# Approximate values from a learned model (not simulated directly)

When Zr2TaMg (R-3m, no. 166) is calculated with ML-DFT-r2SCAN, the atomic volume is 21.6 Å³/atom.
When K2NaLi3As2 (Pm, no. 6) is calculated with ML-r2SCAN+rVV10 shifted to the HSE06 gap, the long-wavelength birefringence is 0.103.
We ran ML-DFT-r2SCAN on GaScO3 (P3, no. 143) and found that its vibrational frequency with the highest IR intensity is 380 1/cm.
We ran ML-DFT-r2SCAN on Y2Pd2Sn (P4/mbm, no. 127) and found that its absorptive part of the interband relative permittivity at 1.25 eV is 24.8.
When BaIn2Si3O10 (P21/m, no. 11) is calculated with ML-r2SCAN shifted to the HSE06 gap, the 589 nm refractive index is 1.75.
We ran ML-r2SCAN+rVV10 on B5H11Cl2N3 (P21, no. 4) and found that its predicted minimum direct energy gap is 5.33 eV.
When FrLi2Br3 (Cmcm) is calculated with ML-r2SCAN with spin–orbit coupling, the linear spin-splitting coefficient for holes is 0.0000 eV Å.
When KAlZnGa5P7 (R3m, no. 160) is calculated with ML-r2SCAN with spin–orbit coupling, the spin splitting of the valence band is 0.01 meV.
We ran ML-r2SCAN+rVV10 on a P4/mmm TiAlN2(001) [rock salt (100)]/I-43d Bi4Ge3O12(100) stack and found that its d_min (film–substrate) is 1.75 Å.
When AgCuF6 (P312) is calculated with ML-DFT-r2SCAN, the predicted aV (lowest direct gap) is -0.93 eV.
We ran ML-DFT-r2SCAN on Sc32Si3GeTe16As12 (P-3, no. 147) and found that its absorptive part of the interband relative permittivity at 5 eV is 9.1.
We ran ML-DFT-r2SCAN on NbCoIrRh (F-43m, no. 216) and found that its Curie–Weiss temperature is 204 K.
We ran ML-DFT-r2SCAN on BaRaSr4Mo2N8 (P-1, no. 2) and found that its electronic polarizability is 41.3 Å³ per formula unit.
We ran ML-r2SCAN+rVV10 on GaAlSeS (P3m1, no. 156) and found that its first-moment Debye temperature is 424 K.
We ran ML-r2SCAN+rVV10 with HSE06 band edges on P-3m1 CaMg2N2(10-11) covered by I41md NbAs(001) (remark: this method failed a lab check) and found that its barrier height ΦBp is 2.11 eV.
When RbNa3Eu4Be4H24 (P-1, no. 2) is calculated with ML-DFT-r2SCAN, the VB1–VB2 splitting in the spin channel of the VBM is 0.011 eV.